Neural-network predictions (not simulated directly):

Calculations on Na2CeCrAg2Cl6F4 (P1) with ML-r2SCAN+U yield a mh of 19.5 mₑ.
With ML-r2SCAN+rVV10, we obtain for orthorhombic Li2BaTe2 (Pnma, #62) a mh of 0.70 mₑ.
With ML-r²SCAN, we obtain for orthorhombic Sn2Be4O7 (Pna21, #33) a mh of 2.56 mₑ.
With ML-r2SCAN+rVV10, we obtain for triclinic P12H22O4Sn (P-1, #2) a mh of 4.8 mₑ.
With ML-r²SCAN, we obtain for orthorhombic Nb7ScSr4Si14O51 (Pnnm, #58) a mh of 8.9 mₑ.
Calculations on triclinic Ir4NiFe3Al4Ti4 (P1, #1) with ML-r²SCAN yield a mh of 0.79 mₑ.
With ML-r²SCAN, we obtain for monoclinic Rb2SiB4O9 (C2, #5) a mh of 11.2 mₑ.
With ML-r2SCAN+rVV10, we obtain for Sr2In6PbCl12 (C2/m) a mh of 1.55 mₑ.
With ML-r²SCAN, we obtain for trigonal La2Y2O7 (P-3m1, #164) a mh of 2.35 mₑ.
With ML-r2SCAN+U, we obtain for monoclinic Ra2SbF8 (C2/m, #12) a mh of 14.5 mₑ.
With ML-r2SCAN+rVV10, we obtain for monoclinic USbS4 (C2/m, #12) a mh of 1.05 mₑ.
Calculations on monoclinic C14H8F4 (P21/c, #14) with ML-r2SCAN+rVV10 yield a mh of 5.6 mₑ.
Calculations on rhombohedral GaSb3P6O24 (R3, #146) with ML-r²SCAN yield a mh of 14.5 mₑ.
Calculations on RbVGaF6 (Imma) with ML-r²SCAN yield a mh of 16.6 mₑ.
Calculations on PdSe (P42/m) with ML-r²SCAN yield a mh of 1.21 mₑ.
With ML-r2SCAN+rVV10, we obtain for rhombohedral C6H4Br2ClN (R3, #146) a mh of 6.0 mₑ.
With ML-r2SCAN+U, we obtain for Li2GaMoO4 (P2/c) a mh of 5.3 mₑ.
With ML-r2SCAN, without spin-orbit coupling, averaged at 300 K, we obtain for Fe4Se2O11 (P-1) an average hole effective mass of 18.9 mₑ.
Calculations on Na2Tl3CdIn3Br13 (P-1) with ML-r2SCAN+rVV10 yield a mh of 2.97 mₑ.
Calculations on orthorhombic In2GeSe5 (Cmce, #64) with ML-r2SCAN+rVV10 yield a mh of 1.06 mₑ.
Calculations on monoclinic AgCAs2O6 (Pm, #6) with ML-r²SCAN yield a mh of 2.53 mₑ.
Calculations on SrCuTiS3 (Cmcm) with ML-r²SCAN yield a mh of 4.4 mₑ.
With ML-r2SCAN+rVV10, we obtain for triclinic C8H11Cl2NPtSe (P-1, #2) a mh of 9.0 mₑ.
Calculations on monoclinic C3H3O3N3 (C2/c, #15) with ML-r2SCAN+rVV10 yield a mh of 5.3 mₑ.
Calculations on orthorhombic Sn2TeS4 (Fdd2, #43) with ML-r²SCAN yield a mh of 1.45 mₑ.
Calculations on monoclinic Mg2Rb2Te2Se (C2/m, #12) with ML-r2SCAN+rVV10 yield a mh of 1.32 mₑ.
Calculations on orthorhombic CeHCl2 (Cccm, #66) with ML-r2SCAN+rVV10, averaged at 300 K yield an average hole effective mass of 33 mₑ.
Calculations on C16H12CoN2O4 (Cc) with ML-r2SCAN+rVV10 yield a mh of 18.3 mₑ.
Calculations on monoclinic WNiLaNaO6 (P21/m, #11) with ML-r2SCAN+U yield a mh of 4.2 mₑ.
With ML-r2SCAN+rVV10, we obtain for Mg3WO6 (R3) a mh of 3.4 mₑ.
Calculations on Ba2BeRe2N6 (C2/m) with ML-r²SCAN yield a mh of 1.73 mₑ.
With ML-r2SCAN+rVV10, we obtain for U2TeI4 (C2/m) a mh of 5.3 mₑ.